monoclinic Cs2CO3 (cesium carbonate) (C2/c); ML-DFT (r2SCAN); ε(0): 7.5